According to ML-r2SCAN, amorphous SiO2/HfO2 with a mixed-oxide dipole layer (50% Ba, 50% Po) (remark: a learned potential made the glass; this method failed a lab check; the HfO2 is largely crystalline) has a threshold voltage shift of -1.226 V.

At the ML-r2SCAN+rVV10 level, a-Hf0.65Ga0.35O1.44N0.25 (remark: a learned potential made the glass) shows a formation energy of -2.90 eV per atom.

At the ML-r2SCAN level, KAgSiO3 (space group Pna21) shows a static ε_r of 7.2.

According to ML-r2SCAN+rVV10 with HSE06 band edges, P-3m1 Ag2F(01-11) on P63mc MgTe(10-10), fit 3 (remark: this method failed a lab check) has an n-type Schottky barrier height of 2.09 eV.

At the ML-r2SCAN level, La3Pd4Sn6 (space group Pnma) shows a plasma frequency ω_p of 2.65 eV.

At the ML-r2SCAN+U level, BiCo3O8 (space group C2/m) shows a conduction-band effective mass of 2.35 m_e.

According to ML-RPBE, a (110)-oriented MgTi3Ni4 surface (space group P-4m2) has an energy of nitrogen adsorption with the revised Perdew–Burke–Ernzerhof (RPBE) functional of -1.98 eV.

According to ML-r2SCAN, a neutral B vacancy in LiCeB12 (space group I4mm) (B-rich) has an energy of formation of 2.79 eV.

At the ML-HSE06 + SOC level, Hg0.4375Mg0.5625S/AlAs0.625P0.375 on a (001) GaAs substrate (remark: this method failed a lab check) shows a VBO (first layer − the second layer) of -0.89 eV.

At the ML-HSE06 level, a (001)-oriented CaZnP surface (space group C2/m) (from the bulk band edges) shows a VBM depth below vacuum of 3.10 eV.

According to ML-r2SCAN+D3, a-S69Ga21As10 (remark: a learned potential made the glass) has a formation energy of -0.30 eV per atom.

At the ML-r2SCAN+rVV10 level, a (110)-oriented Sn2TeSe surface (space group P21/c) shows a surface formation energy of 0.32 J/m².

At the ML-HSE06 on a learned potential's paths level, O migration by the vacancy mechanism in CsPaOSe2 (space group P21/m) (charge: -2, path: the easiest) shows an activation barrier for hopping of 0.77 eV.

At the ML-r2SCAN+rVV10 level, BaAg2SiTe3Se (space group Cm) shows a bulk elastic modulus of 36.1 GPa.

According to ML-HSE06, S at the As position (SAs) in Be2Si2As3P (space group Cc) (remark: further charges may be stable) has an acceptor level (0/-) above E_v of 1.78 eV.

At the ML-r2SCAN+rVV10 level, C4H11As2O6Mo (space group P21) shows a hole mass of 16.5 m_e.

According to ML-r2SCAN+rVV10, bilayer Y2Se2S (remark: this method failed a lab check) has a work of separation W_sep of 0.279 J/m².

At the ML-r2SCAN+rVV10 level, the (001) surface of FeMo2O8(O2) (space group P-1) shows a surface formation energy of 0.19 J/m².

At the ML-r2SCAN level, a-MgO-SiO2 (molar ratio 54:46) (remark: a learned potential made the glass) shows an estimated bandgap energy with band tails included of 4.23 eV.

According to ML-r2SCAN+rVV10, a (10-1)-oriented BiIrTe surface (space group P21/c) has an electron work function of 4.56 eV.

According to ML-r2SCAN+rVV10 with HSE06 band edges, P42/mnm ZnF2(100) on P21/m Zn3Mo2O9(10-2) has a VBO (film − the substrate) of -2.04 eV.

According to ML-r2SCAN+rVV10 with HSE06 band edges, Pmn21 AgCu2PS4(110) on P-3m1 La2O3(0001) has a VBO (film − the substrate) of 1.15 eV.

According to ML-r2SCAN+rVV10, bilayer SiP (remark: this method failed a lab check) has a work of separation W_sep of 0.255 J/m².

At the ML-HSE06 with spin-orbit coupling where it matters level, HgSnF6 (space group R-3) shows a conduction-band effective mass of 0.52 m_e.